Machine-learning estimates, not calculations

When a defect pair of a Sc-for-C substitution and a vacant C site in 4H-carborundum (space group P63mc, #186) is calculated with surrogate HSE06, the Eb ((Sc_{C}–Va_{C})^+1 formed from Sc_{C}^-1 + Va_{C}^+2, isolated defects minus complex) is 2.74 eV. When a defect pair of a Hf-for-In substitution and a vanadium interstitial defect in monoclinic InGaZnO4 (indium gallium zinc oxide) (space group P2/m, #10) (an ordered alloy) is calculated with ML-predicted HSE06, the Eb ((Hf_{In}–vanadium_{i})^+3 formed from Hf_{In}^+1 + vanadium_{i}^+2, isolated defects minus complex) is -0.55 eV. When a defect pair of a F interstitial defect and a native Si interstitial in diamond cubic elemental silicon is calculated with ML-estimated HSE06, the Eb ((F_{i}–Si_{i})^-1 formed from F_{i}^-1 + Si_{i}^0, isolated defects minus complex) is 1.66 eV. We ran ML-predicted HSE06 on a defect pair of a Li-for-Hf substitution and a Sc-for-Hf substitution in ferroelectric orthorhombic hafnium(IV) oxide and found that its Eb (neutral defects, isolated defects minus complex) is 0.96 eV.